Q: What does ML-r2SCAN with HSE06 band edges give for NiAs on AlN(000-1) (remark: this method failed a lab check)?
A: The electron barrier is 3.08 eV.

Task: estimate the ML model of a learned potential result for amorphous Al59Si41 oxynitride with 28% N.
Answer: density 2.81 g/cm³

Task: estimate the ML-r2SCAN meta-GGA result for a-Hf₀.₈₂Sr₀.₁₈O₁.₈₂ (remark: a learned potential made the glass).
Answer: static dielectric constant 17.4

Q: What does ML-HSE06 on a learned potential's paths give for Hᵢ diffusion in rhombohedral Lu₄H₆O₁₁ (R3m) (ion charge: 1, path: the easiest)?
A: The migration barrier is 0.49 eV.

Task: estimate the ML-r2SCAN with HSE06's shift result for a-B₀.₃₅Al₀.₃Sr₀.₂₉Si₀.₀₆O₁.₃₈ (remark: a learned potential made the glass; this method failed a lab check).
Answer: estimated Tauc gap 6.14 eV

Task: estimate the ML-r2SCAN+rVV10 and PBEsol+U result for triclinic Mn₃Ti₄(N₂H₄)₂(OH)₂S₈ (P1̄).
Answer: static dielectric constant 14.0

Q: What does ML-r2SCAN+rVV10 give for amorphous Si50Hf50 oxide (remark: a learned potential made the glass)?
A: The density is 5.55 g/cm³.

Task: estimate the ML-r2SCAN meta-GGA result for Sn2Po3O10 (Cmce).
Answer: mean linear thermal expansion at 300 K 6.8 ppm/K

Q: What does ML-r2SCAN+rVV10 give for the single-layer platinum disulfide/copper(100) interface?
A: The unrelaxed work of separation is 1.40 J/m².

Task: estimate the ML-r2SCAN+U and HSE06 result for monoclinic Fe₃Mo₂O₉ (P2₁).
Answer: electronic permittivity 5.33

Q: What does ML-r2SCAN and r2SCAN+rVV10 give for orthorhombic KLi₂BO₃ (Pmmn)?
A: The static dielectric constant is 7.0.

Task: estimate the ML-r2SCAN meta-GGA result for V2MoTc (Fm-3m).
Answer: plasma frequency 6.81 eV

Task: estimate the ML-r2SCAN+rVV10 result for a-Zn₀.₃₈Sn₀.₃₅Mg₀.₂₇O₁.₃₅ (remark: a learned potential made the glass).
Answer: Young's modulus 119 GPa

Task: estimate the ML-r2SCAN+rVV10 with HSE06 band edges result for the hexagonal gallium nitride (112̄0)/tungsten diselenide (0001) interface.
Answer: valence offset (film less substrate) -1.19 eV

Q: What does ML-HSE06 hybrid DFT give for barium-site lanthanum in orthorhombic BaCuScTe₂Se (Cmcm) (remark: further charges may be stable)?
A: The transition level above valence band (+1/0) is 1.02 eV.

Task: estimate the ML-r2SCAN+U result for monoclinic KMnHP₃Se₁₀ (C2/c).
Answer: electron effective mass 1.38 electron masses

Q: What does ML-r2SCAN meta-GGA give for the (021) surface of ScLa2Rh (I-4)?
A: The surface energy is 0.87 J/m².

Task: estimate the ML-r2SCAN meta-GGA result for monoclinic ZrInSn₂Pt₂ (C2/m).
Answer: phonon-limited resistivity at 300 K 32.4 μΩ cm

Task: estimate the ML-r2SCAN+rVV10 result for the single-layer titanium trisulfide/vanadium ditelluride interface.
Answer: unrelaxed work of separation 0.31 J/m²

Q: What does ML-rev-vdW-DF2 give for trigonal BiSe₂ (P3̄m1)?
A: The estimated band gap is 0.00 eV.

Task: estimate the ML-r2SCAN+rVV10 with HSE06 band edges result for Pm-3m Rb3AuO(110) on Pnma LaInO3(100).
Answer: valence offset (film less substrate) 2.24 eV

Q: What does ML-r2SCAN meta-GGA give for TaNi3 on CdSe(0001)?
A: The interface energy is 1.11 J/m².

Q: What does ML-r2SCAN with HSE06 band edges give for antisite bismuth on the zinc sublattice in orthorhombic ZnBi₂Se₄ (Fddd) (remark: further charges may be stable)?
A: The transition level above valence band (0/-1) is 1.19 eV.

Task: estimate the ML-HSE06 hybrid DFT result for AgRhSeS (P21).
Answer: electronic permittivity 12.6